{"compound": "cadmium bromide (0001) [4H polytype] on magnesium fluoride (101)", "method": "ML-r2SCAN+rVV10", "remark": "this method failed a lab check", "work of separation [J/m^2]": 0.2}
{"compound": "Pbam Ca2SnO4(101) on Pm-3m TbMg(110)", "method": "ML-r2SCAN+rVV10", "remark": "this method failed a lab check", "work of separation [J/m^2]": 2.4}
{"compound": "I-4 Cu2ZnSnS4(100) on Pnnm In4Se3(010)", "method": "ML-r2SCAN+rVV10", "remark": "this method failed a lab check", "work of separation [J/m^2]": 0.5}
{"compound": "boron arsenide (110) on gallium antimonide (110)", "method": "ML-r2SCAN+rVV10", "remark": "this method failed a lab check", "work of separation [J/m^2]": 1.0}
{"compound": "Pt₅Se₄(001) on beryllium diphosphide (111̄)", "method": "ML-r2SCAN+rVV10", "remark": "this method failed a lab check", "work of separation [J/m^2]": 1.1}
{"compound": "C2/m As2Te3(001) on R-3c Al2O3(0001), fit 2", "method": "ML-r2SCAN+rVV10", "remark": "this method failed a lab check", "work of separation [J/m^2]": 0.5}
{"compound": "Cmcm ZrSi2(010) on I-42d AgGaSe2(103)", "method": "ML-r2SCAN+rVV10", "remark": "this method failed a lab check", "work of separation [J/m^2]": 1.9}
{"compound": "P6/mmm AlB2(0001) on Fddd Sc2S3(001)", "method": "ML-r2SCAN+rVV10", "remark": "this method failed a lab check", "work of separation [J/m^2]": 0.8}
{"compound": "ScPtSb(110) on cubic carbon(110), fit 2", "method": "ML-r2SCAN+rVV10", "remark": "this method failed a lab check", "work of separation [J/m^2]": 3.0}
{"compound": "rubidium sulfide (111) on copper(100)", "method": "ML-r2SCAN+rVV10", "remark": "this method failed a lab check", "work of separation [J/m^2]": 0.5}
{"compound": "thorium oxytelluride (001) on AgIn₅Se₈(001)", "method": "ML-r2SCAN+rVV10", "remark": "this method failed a lab check", "work of separation [J/m^2]": 0.3}
{"compound": "Ca₃AsN(001) on tin dioxide (100), fit 4", "method": "ML-r2SCAN+rVV10", "remark": "this method failed a lab check", "work of separation [J/m^2]": 1.4}
{"compound": "platinum(II) sulfide (101) on copper gallium sulfide (103), fit 2", "method": "ML-r2SCAN+rVV10", "remark": "this method failed a lab check", "work of separation [J/m^2]": 1.2}
{"compound": "aluminum(111) on hafnium carbide (100)", "method": "ML-r2SCAN+rVV10", "remark": "this method failed a lab check", "work of separation [J/m^2]": 2.1}
{"compound": "Zr₂Ni(110) on magnesium(0001)", "method": "ML-r2SCAN+rVV10", "remark": "this method failed a lab check", "work of separation [J/m^2]": 2.4}
{"compound": "P4/mbm Nb3Si2(100) on I-42m Cu2CdSnS4(001)", "method": "ML-r2SCAN+rVV10", "remark": "this method failed a lab check", "work of separation [J/m^2]": 2.9}
{"compound": "sodium magnesium fluoride (001) on trigonal silicon nitride (101̄0)", "method": "ML-r2SCAN+rVV10", "remark": "this method failed a lab check", "work of separation [J/m^2]": 2.4}
{"compound": "cadmium chloride (0001) on disilicon dinitride oxide (100)", "method": "ML-r2SCAN+rVV10", "remark": "this method failed a lab check", "work of separation [J/m^2]": 0.4}
{"compound": "tin dioxide (100) on boron arsenide (100)", "method": "ML-r2SCAN+rVV10", "remark": "this method failed a lab check", "work of separation [J/m^2]": 2.3}
{"compound": "terbium(101̄0) on yttrium diboride (101̄1)", "method": "ML-r2SCAN+rVV10", "remark": "this method failed a lab check", "work of separation [J/m^2]": 2.4}
{"compound": "P31c Si3N4(10-10) on Fm-3m K2O(111)", "method": "ML-r2SCAN+rVV10", "remark": "this method failed a lab check", "work of separation [J/m^2]": 2.1}
{"compound": "trititanium aluminide (202̄1) on gallium arsenide (110)", "method": "ML-r2SCAN+rVV10", "remark": "this method failed a lab check", "work of separation [J/m^2]": 2.4}
{"compound": "tellurium dioxide (100) on Sr₂PdO₃(001)", "method": "ML-r2SCAN+rVV10", "remark": "this method failed a lab check", "work of separation [J/m^2]": 0.8}
{"compound": "argon(110) on silver aluminum selenide (101)", "method": "ML-r2SCAN+rVV10", "remark": "this method failed a lab check", "work of separation [J/m^2]": 0.1}